Estimates, from a fitted model

For each compound: ML-estimated effective mass [m₀]; ML-estimated volume per atom [Å³]; ML-estimated shear modulus G [GPa]
Na0.63Ag1.37MoO4 (No. 227) = 1.94 13.97 16.8
Ga0.06In0.94N = 0.063 15.15 60
Ca2La5O9Br = 1.00 17.25 48.0
Ag3Al5S11Si = 0.377 21.3 22.5
ZnBi2Se4 = 0.193 27.1 17.9
Cs4B3Pd2Br21 = 3.31 34.1 3.96
Cl3F = 3.40 24.5 4.32
TlSb7Te2Se9 = 0.180 28.3 18.7
KBeAs (No. 194) = 0.391 22.7 30.7
KSe = 0.472 35.3 8.7
Sc2Tl9Sb3Te12 = 0.228 32.3 13.3
Cs2GeI6 (No. 225) = 0.356 42.7 5.4
AgH (No. 225) = 0.478 11.18 19.1
MgMn3Zn2O6 = 0.359 11.55 53
V4In3Ga3Cu3O22 = 8.7 12.47 42.8
KZnN = 0.172 17.17 37.1